Estimates for ideal, clean interfaces

[estimated r2SCAN+rVV10] Fm-3m PbF2(111) on R3c BaB2O4(11-20): ideal work of separation (W_sep) = 0.84 J m-2